Formula; Functional; Remark; Result
potassium bromide (110) on zirconium disulfide (0001), coincidence cell 2; ML-r2SCAN+rVV10 with HSE06 band edges; -; VBO (KBr − ZrS2) 0.11 eV
potassium phosphide (10-10) on strontium manganite (100); ML-r2SCAN+rVV10 with HSE06 band edges; -; VBO (K3P − SrMnO3) 1.26 eV
digallium pentatelluride (101) on rhombohedral alumina(0001); ML-r2SCAN+rVV10 with HSE06 band edges; -; VBO (Ga2Te5 − Al2O3) 2.38 eV
strontium fluoride (111) on silicon(110), coincidence cell 3; ML-r2SCAN+rVV10 with HSE06 band edges; -; VBO (SrF2 − Si) -5.90 eV
potassium magnesium hydride (110) on beryllium selenide (110); ML-r2SCAN+rVV10 with HSE06 band edges; -; VBO (KMgH3 − BeSe) -1.39 eV
magnesium silicide (110) on hafnium oxide (010) (Pbca); ML-r2SCAN+rVV10 with HSE06 band edges; -; VBO (Mg2Si − HfO2) 4.65 eV
aluminum antimonide (110) on polar orthorhombic zirconia(110); ML-r2SCAN+rVV10 with HSE06 band edges; -; VBO (AlSb − ZrO2) 3.98 eV
Pna21 MgSiN2(100) on F-43m TiNiSn(110); ML-r2SCAN+rVV10 with HSE06 band edges; -; VBO (MgSiN2 − TiNiSn) -2.10 eV
Pnma Bi2S3(100) on P-3m1 SrMg2Sb2(10-11); ML-r2SCAN+rVV10 with HSE06 band edges; -; VBO (Bi2S3 − SrMg2Sb2) -1.82 eV
cadmium bromide (0001) [4H polytype] on KDyS2(0001); ML-r2SCAN+rVV10 with HSE06 band edges; 4f levels left out; VBO (CdBr2 − KDyS2) -3.78 eV
lead chlorofluoride (001) on cubic zirconia(111); ML-r2SCAN+rVV10 with HSE06 band edges; -; VBO (PbClF − ZrO2) -0.12 eV
F-43m InSb(110) on R-3c Al2O3(11-23); ML-r2SCAN+rVV10 with HSE06 band edges; -; VBO (InSb − Al2O3) 3.29 eV
KInTe2(211) on sodium yttrium sulfide (10-14); ML-r2SCAN+rVV10 with HSE06 band edges; -; VBO (KInTe2 − NaYS2) 1.16 eV
R-3m RbLaO2(0001) on P-3m1 SnS2(0001); ML-r2SCAN+rVV10 with HSE06 band edges; -; VBO (RbLaO2 − SnS2) 1.35 eV
P21/c Ba3As14(010) on I41/amd BaCu2O2(001), fit 2; ML-r2SCAN+rVV10 with HSE06 band edges; -; VBO (Ba3As14 − BaCu2O2) -0.01 eV
P-3m1 Pr2O2S(01-11) on Pna21 MgSiN2(010); ML-r2SCAN+rVV10 with HSE06 band edges; 4f levels left out; VBO (Pr2O2S − MgSiN2) 0.02 eV
P42/mnm MgSb2O6(001) on P21/c La2SiO5(10-1); ML-r2SCAN+rVV10 with HSE06 band edges; -; VBO (MgSb2O6 − La2SiO5) -0.09 eV
lanthanum oxychloride (001) on orthorhombic bismuth vanadate (010); ML-r2SCAN+rVV10 with HSE06 band edges; -; VBO (LaOCl − BiVO4) 0.18 eV
indium(I) iodide (111) on tin dioxide (100); ML-r2SCAN+rVV10 with HSE06 band edges; -; VBO (InI − SnO2) 3.44 eV
Ge2ON2(100) on potassium niobate (010); ML-r2SCAN+rVV10 with HSE06 band edges; -; VBO (Ge2ON2 − KNbO3) 0.25 eV
sodium bromide (110) on bismuth telluride (0001); ML-r2SCAN+rVV10 with HSE06 band edges; -; VBO (NaBr − Bi2Te3) -1.59 eV
cubic cadmium selenide (110) on Sr4As2O(001); ML-r2SCAN+rVV10 with HSE06 band edges; -; VBO (CdSe − Sr4As2O) -0.82 eV
praseodymium oxychloride (001) on silver indium selenide (101); ML-r2SCAN+rVV10 with HSE06 band edges; 4f levels left out; VBO (PrOCl − AgInSe2) -2.05 eV
Pm-3m RbGeI3(110) on Im-3 IrP3(110); ML-r2SCAN+rVV10 with HSE06 band edges; -; VBO (RbGeI3 − IrP3) -0.16 eV
Si2CN4(100) on zinc thioaluminate (100); ML-r2SCAN+rVV10 with HSE06 band edges; -; VBO (Si2CN4 − ZnAl2S4) -0.23 eV
P42/m La2Pd2O5(100) on P42/mnm TiO2(110); ML-r2SCAN+rVV10 with HSE06 band edges; -; VBO (La2Pd2O5 − TiO2) 1.18 eV
Pnma GeS(001) on I-42d CuGaSe2(101); ML-r2SCAN+rVV10 with HSE06 band edges; -; VBO (GeS − CuGaSe2) 0.08 eV
AlInAs2(001) [zincblende (100)] on platinum diarsenide (100); ML-r2SCAN+rVV10 with HSE06 band edges; -; VBO (AlInAs2 − PtAs2) -0.37 eV
lanthanum yttrium oxide (001) on yttrium borate (100); ML-r2SCAN+rVV10 with HSE06 band edges; -; VBO (LaYO3 − YBO3) 0.86 eV
cubic gallium nitride (100) on zinc aluminate (100); ML-r2SCAN+rVV10 with HSE06 band edges; -; VBO (GaN − ZnAl2O4) 1.49 eV
Fm-3m BaSe(100) on P4/ncc Sr3SiO5(101); ML-r2SCAN+rVV10 with HSE06 band edges; -; VBO (BaSe − Sr3SiO5) 1.13 eV
calcium sulfide (100) on scandium nitride (100); ML-r2SCAN+rVV10 with HSE06 band edges; -; VBO (CaS − ScN) -1.30 eV